# ML estimates for real and hypothetical materials

ML-r²SCAN run on Ga32O47Te [C2], (20-1) surface finished: surface energy σ = 1.03 J/m²
ML-r2SCAN+rVV10 run on Ni(001)/matlockite-structured BiOCl(001) interface (remark: this method failed a lab check) finished: work of separation = 0.69 J/m²
ML-r2SCAN and r2SCAN+rVV10 run on NaInP2Se6 [No. 43] finished: electronic contribution to the dielectric constant = 5.74
ML-r2SCAN+rVV10 run on Li2GeTe3 [No. 36], temperature: 300 finished: r2SCAN-BTE orientationally averaged lattice thermal conductivity at 300 K in the isotopically pure limit = 1.90 W m-1 K-1
ML-r²SCAN run on amorphous SiO2–HfO2 dielectric stack incorporating a layer of Li–U–O with cation fractions of 50% Li and 50% U (remark: a learned potential made the glass; this method failed a lab check; the HfO2 is largely crystalline) finished: ΔVth = -0.594 V
an ML model of a dielectric-dependent hybrid + SOC run on LaInO3/SrHfO3 on PbTiO3(001) (remark: this method failed a lab check) finished: valence band step from SrHfO3 to LaInO3 = 0.74 eV
ML-r²SCAN run on Fe5Ni16Sn3Pt4 (100) [No. 75] finished: E_vac − EF = 4.57 eV
ML-r2SCAN+U on a learned potential's paths run on SrNiO2 [No. 63], V_Sr migration, ion charge: 2, path: the easiest finished: migration energy = 1.49 eV
ML-r2SCAN+rVV10 run on Cu(111)/ruthenium diboride-structured OsB2(210) interface (remark: this method failed a lab check) finished: work of separation = 3.13 J/m²
ML-r²SCAN run on Co5Au2 [No. 12] finished: estimated VBM–CBM gap = 0.00 eV
ML-r2SCAN with HSE06's shift run on melt-quenched amorphous Ge0.35Sb0.2Te0.45 (remark: a learned potential made the glass; this method failed a lab check) finished: estimated optical band gap Eg from the Tauc plot = 0.39 eV
ML-r2SCAN+rVV10 run on melt-quenched amorphous AlNaSiHfOxNy (Al:Na:Si:Hf = 44:25:16:15, O:N = 50:50) (remark: a learned potential made the glass) finished: formation energy per atom = -2.13 eV per atom
ML-BEEF-vdW, on RPBE's structures run on Sr3Ni8Ge7Si [P4mm], (001) surface finished: adsorption energy ΔE_H calculated with the BEEF-vdW functional = -0.02 eV
ML-HSE run on MnGaAlSe4 [No. 82] finished: electronic contribution to the dielectric constant = 5.73
ML-r2SCAN with HSE06 band edges run on AlGaN2(000-1) with a Ta3B4 overlayer (remark: this method failed a lab check) finished: barrier height ΦBn = 1.50 eV
ML-r2SCAN+rVV10 run on melt-quenched amorphous Al0.46Hf0.3La0.24O1.65 (remark: a learned potential made the glass) finished: Young modulus = 119 GPa